Estimates from a network trained on simulations for materials that may not exist (not simulated directly):

According to ML-r²SCAN, PtAc2RhO6 (C2/m, #12) has a formation energy of -2.25 eV per atom.
According to ML-r²SCAN, Tb6Cu2S3O2 (Cmmm, #65) has a formation energy of -2.06 eV per atom.
According to ML-r²SCAN, Ba2RhH6 (Fm-3m, #225) has a formation energy of -0.63 eV per atom.
At the ML-r²SCAN level, Ra3Ru2O9 (R-3c) shows a formation energy of -1.97 eV per atom.
At the ML-r²SCAN level, Ba2TiZn5Rh6 (Pnnn, #48) shows a formation energy of -0.48 eV per atom.
At the ML-r²SCAN level, Li5V10Te8Se4 (I4/m, #87) shows a formation energy of -0.88 eV per atom.
According to ML-r²SCAN, Ca2Fe2TaN5 (C2/m, #12) has a formation energy of -0.87 eV per atom.
At the ML-r²SCAN level, CdGa4Ni5Pt6 (P1, #1) shows a formation energy of -0.38 eV per atom.
According to ML-vdW-DF3-opt2, germanium ditelluride (GeTe2) (P-3m1, #164) has a formation energy of 0.04 eV per atom.
At the ML-r²SCAN level, K15Gd6Lu4O35 (I4/mmm, #139) shows a formation energy of -2.25 eV per atom.
At the ML-r2SCANh level, CuHf2O5 (P-1, #2) shows a formation energy of -2.99 eV per atom.
At the ML-r2SCAN+rVV10 level, YRh5 (P6/mmm, #191) shows a formation energy of -0.34 eV per atom.
At the ML-HSEsol level, Rb3ReO5 (P212121, #19) shows a formation energy of -1.79 eV per atom.
According to ML-r2SCAN+rVV10, LuBi3Se4Cl4 (Amm2) has a formation energy of -1.22 eV per atom.
According to ML-r²SCAN, PdInTaO6 (P21/c, #14) has a formation energy of -1.87 eV per atom.
According to ML-r²SCAN, Li2Ca4Si4O13 (P-1) has a formation energy of -3.16 eV per atom.
At the ML-r2SCAN+U level, KMgUCl6 (P-31c, #163) shows a formation energy of -2.24 eV per atom.
At the ML-r²SCAN level, ordered Ti3Al0.5In0.5 (P-3m1, #164) shows a formation energy of -0.22 eV per atom.
According to ML-r²SCAN, lithium tetracyanoborate (LiBC4N4) (Fd-3m, #227) has a formation energy of -0.03 eV per atom.
According to ML-r²SCAN, K6MoF12 (R-3) has a formation energy of -2.93 eV per atom.
According to ML-r2SCAN+rVV10, Se17H14I2O4 (P-1, #2) has a formation energy of -0.30 eV per atom.
According to ML-r²SCAN, Nb3Mo2Ge3C (P63/mcm, #193) has a formation energy of -0.40 eV per atom.
According to ML-r²SCAN, Ca5LaMgGaSn (Amm2, #38) has a formation energy of -0.37 eV per atom.
At the ML-r²SCAN level, LaScWO6 (P21/m, #11) shows a formation energy of -3.26 eV per atom.
According to ML-r²SCAN, Cu6WSiS8 (P63mc, #186) has a formation energy of -0.54 eV per atom.
At the ML-r²SCAN level, Cu5Si2S7 (Cc, #9) shows a formation energy of -0.52 eV per atom.
At the ML-r²SCAN level, Y4ZnTe (Pnma, #62) shows a formation energy of -0.64 eV per atom.
At the ML-r²SCAN level, Cr3InMo12Rh4 (C2/m) shows a formation energy of 0.03 eV per atom.
According to ML-r²SCAN, CaTi4N6 (P-31c, #163) has a formation energy of -1.64 eV per atom.
According to ML-r2SCAN+rVV10, La6Nb5Bi5Sb5 (C2/m, #12) has a formation energy of -0.82 eV per atom.
At the ML-r²SCAN level, calcium nitride (Ca3N2) (Ia-3, #206) shows a formation energy of -0.95 eV per atom.
At the ML-r²SCAN level, SrMgPdZn (R3m, #160) shows a formation energy of -0.45 eV per atom.